InHgB2PF10 in C2/m
functional: ML-r2SCAN+rVV10
remark: without LO-TO splitting
highest Γ-point phonon frequency: 1257 cm^-1

a-SiO2/(Pb,Pr)Ox/a-HfO2 (Pb:Pr = 75:25 in the interlayer)
functional: ML-r2SCAN meta-GGA
remark: a learned potential made the glass; this method failed a lab check; the HfO2 is largely crystalline
threshold voltage shift: -0.84 V

(11-20) La3Ga9Co3Cu4Au2 surface in #156
functional: ML-r2SCAN meta-GGA
surface energy per unit area: 1.2 J/m2

Al0.0625Ga0.9375P0.6875Sb0.3125–GaAs0.625P0.375 heterointerface, strained to GaP (110)
functional: ML-HSE06 + SOC
remark: this method failed a lab check
valence band offset ΔEv (positive if lower in GaAs0.625P0.375): 0.4 eV

TiAl(101) bonded to SrO(001)
functional: ML-r2SCAN+rVV10 with HSE06 band edges
n-type Schottky barrier height: 1.0 eV

(10-10) CaRh3SnSi surface in #187
functional: ML-r2SCAN meta-GGA
surface energy per unit area: 1.6 J/m2

P3121 BeF2(10-10) on I-42m Ag2ZnSnS4(110)
functional: ML-r2SCAN+rVV10 with HSE06 band edges
valence band offset ΔEv (positive if lower in Ag2ZnSnS4): -5.6 eV

monoclinic In2Ge2O7(110) covered by cubic HoTe(100)
functional: ML-r2SCAN+rVV10
remark: this method failed a lab check
separation work: 1.8 J/m2

anti-ThCr2Si2-type Gd2BiO2(103) covered by rock-salt LiI(110), lattice match 2
functional: ML-r2SCAN+rVV10
remark: this method failed a lab check
separation work: 0.7 J/m2

Ba2Zn(BO3)2 in #166
functional: ML-r2SCAN meta-GGA
predicted bandgap energy: 4.5 eV

Na2GaAlO4 in P2/m
functional: ML-r2SCAN meta-GGA
ε_elec from r2SCAN: 3.1

Sr2Bi2O5 in #11, lithium dopant on a strontium site (Li_Sr)
functional: ML-r2SCAN with HSE06 band edges
remark: further charges may be stable
acceptor level (0/-) above Ev: 1.1 eV

Zn0.25Cd0.75Se–In0.6875Al0.3125P heterointerface, strained to GaAs (001)
functional: ML-HSE06 + SOC
remark: this method failed a lab check
valence band offset ΔEv (positive if lower in In0.6875Al0.3125P): -0.1 eV

KTa0.75Sb0.25O3–NaSbO3 heterointerface, strained to Ca0.5Pb0.5TiO3 (001)
functional: an ML model of a dielectric-dependent hybrid + SOC
remark: this method failed a lab check
conduction band offset ΔEc (positive if lower in KTa0.75Sb0.25O3): -1.2 eV

NaScZrO4 in Pmc21
functional: ML-r2SCAN meta-GGA
me*: 1.4 mₑ

monolayer InSe supported on Cu(100)
functional: ML-r2SCAN+rVV10
Wad (unrelaxed): 0.9 J/m2

Rb3Cd2PtNF8 in #84
functional: ML-r2SCAN meta-GGA
remark: without LO-TO splitting
highest Γ-point phonon frequency: 704 cm^-1

Pd4ZnAl3 in R-3m
functional: ML-r2SCAN meta-GGA
predicted bandgap energy: 0.0 eV

ThPd3 in #49
functional: ML-PBEsol + SOC
resistivity ρ at 300 K: 14 μΩ·cm

ZrOs/ZnO(10-10) contact
functional: ML-r2SCAN meta-GGA
interface energy: -1.2 J/m2

Sb2Se2S in #166
functional: ML-r2SCAN, over all directions
me*: 0.15 mₑ

SrNi2O4 in I41/a
functional: ML-r2SCAN meta-GGA
E_form: -1.6 eV atom⁻¹

Mn3SSe2 in Fddd
functional: ML-r2SCAN meta-GGA
ε_elec from r2SCAN: 8

Fm-3m Au(110) on Fddd BaAu2P4(001)
functional: ML-r2SCAN+rVV10
remark: this method failed a lab check
separation work: 1.8 J/m2